Rough figures, taken from calculations and perturbed at random

With approximate HSE06, we obtain for S on O's site next to interstitial F in monoclinic HfO2 (space group P21/c) (remark: S_O–F_i(+6) can rearrange into a lower defect; S_O–F_i(+6) may not be converged; S_O–F_i can rearrange into a lower defect; the host may rearrange around S_O(+6); S_O(+6) may not be converged; the host may rearrange around F_i(0); F_i can rearrange into a lower defect) a pairing energy for S_O^6+ + F_i^0 ⇌ (S_O-F_i)^6+ (positive means attraction) of 2 eV. Calculations on the (Mg_Zn–N_O) defect complex in IGZO (InGaZnO4) (space group P2/m, No. 10) (modeled as an ordered alloy) with approximate HSE06 yield a pairing energy for Mg_Zn^0 + N_O^0 ⇌ (Mg_Zn-N_O)^0 (positive means attraction) of -0.1 eV. With approximate HSE06, we obtain for the (O_C–Vac_Si) defect complex in 3C-silicon carbide (space group F-43m, No. 216) (remark: v_Si can rearrange into a lower defect) a pairing energy for O_C^0 + Vac_Si^1- ⇌ (O_C-Vac_Si)^1- (positive means attraction) of 4.9 eV. Calculations on N on O's site next to N on O's site in monoclinic ZrO2 (space group P21/c) with approximate HSE06 (remark: N_O–N_O(+6) may not be converged) yield a pairing energy for N_O^2+ + N_O^4+ ⇌ (N_O-N_O)^6+ (positive means attraction) of 1.37 eV.